Rb$_2$Se$_2$ (space group P$\bar{6}$2m, No. 189), P on the Se site (P$_{Se}$) by ML-r²SCAN+rVV10 with HSE06 band edges (remark: further charges may be stable) -> (0/-1) defect level above the top of the valence band 1.59 eV
Ba$_2$Si$_5$N$_8$ (space group Pmn2$_1$, No. 31), Ho on the Ba site (Ho$_{Ba}$) by ML-DD-RSH-CAM (remark: further charges may be stable; 4f levels left out) -> (0/-1) defect level above the top of the valence band 4.54 eV
GeS (space group P2/c, No. 13), Ge vacancy (V$_{Ge}$) by ML-DFT-HSE06 (remark: further charges may be stable) -> (0/-1) defect level above the top of the valence band 0.03 eV
Ba2GaGeN (space group P21/m), K on Ba's site by ML-DFT-HSE06 (remark: further charges may be stable) -> (0/-1) defect level above the top of the valence band 0.00 eV
CaCN$_2$ (space group R$\bar{3}$m, No. 166), Ge on the N site (Ge$_{N}$) by ML-r²SCAN with HSE06 band edges (remark: further charges may be stable) -> (0/-1) defect level above the top of the valence band 2.60 eV
Nb2S9 (space group P-1), F on S's site by ML-DFT-HSE06 (remark: further charges may be stable) -> (0/-1) defect level above the top of the valence band 0.58 eV
NbSe$_2$Cl$_2$ (space group P$\bar{1}$, No. 2), H interstitial defect (H$_{i}$) by ML-DD-RSH-CAM (remark: further charges may be stable) -> (0/-1) defect level above the top of the valence band 1.31 eV
TeO2 (space group Fdd2), Co on Te's site by ML-r²SCAN with HSE06 band edges (remark: further charges may be stable) -> (0/-1) defect level above the top of the valence band 1.14 eV